Surrogate-model predictions

Pnma PdSi(101) on Cmcm TaB(001); ML-predicted r²SCAN+rVV10; work of separation: 3.98 J/m²
ZnSe(110) (F-43m) grown on BeS(110) (F-43m); ML-predicted r²SCAN+rVV10; work of separation: 0.18 J/m²
Pt3Te4(0001) (R-3m) grown on Yb(111) (Fm-3m); ML-predicted r²SCAN+rVV10; work of separation: 1.67 J/m²
K2SnCl6(110) (Fm-3m) grown on Li2Se(110) (Fm-3m); ML-predicted r²SCAN+rVV10; work of separation: 0.3 J/m²